compound, symmetry, case, theory, remark, result
Mg-Pd-Cu compound MgPd9Cu2, P4/mmm, -, ML-r2SCAN, -, shear modulus 48.5 GPa
Cs2SeI6, Fm-3m, -, ML-r2SCAN+rVV10, -, ΔHf -0.85 eV per atom
TaRhGe, Pnma, (101) surface, ML-RPBE, -, CO adsorption energy (RPBE) -1.82 eV
Sc2HfNbN4, P-6m2, "neutral N vacancy, N-rich", ML-r2SCAN, -, ΔEf 3.55 eV
Mg(PO3)2, Pa-3, "(110) slab, from the bulk band edges", ML-r2SCAN, -, VBM depth below vacuum 9.67 eV
Tb4Y2ZnSi4 (terbium yttrium zinc silicide), P-42m, "Si–Zn exchange defect, charge: 0", ML-r2SCAN, -, formation energy of a close antisite pair 0.57 eV
Eu2SiO3Cl2, I4/m, -, ML-HSE06, -, estimated band gap Eg 3.08 eV
F-43m BAs(110) on Pmc21 ScAlN2(010) [wurtzite (10-10)], -, -, ML-r2SCAN+rVV10, this method failed a lab check, ideal work of separation 1.75 J m⁻²
ZnLaON, Pmc21, -, ML-r2SCAN, without LO-TO splitting, maximum zone-center phonon frequency (no LO-TO splitting) 606 1/cm
Mo-Pd compound Mo3Pd, P63/mmc, (10-11) slab, ML-r2SCAN, -, E_vac − EF 4.28 eV
BaSnSb2S6, P63/mmc, -, ML-r2SCAN, -, clamped-ion permittivity ε∞ computed with the r2SCAN functional 7.49
Sb2Te3, Pnma, temperature: 300, ML-r2SCAN+rVV10, -, "average LTC at 300 K excluding isotope scattering, from r2SCAN Boltzmann transport calculations 0.80 W/m-K"